Ge0.59375Si0.40625/Sn interface (substrate: Si0.5625Ge0.4375(110)); ML-HSE06 + SOC (remark: this method failed a lab check); barrier height for electrons going from Si0.40625Ge0.59375 to Sn -0.28 eV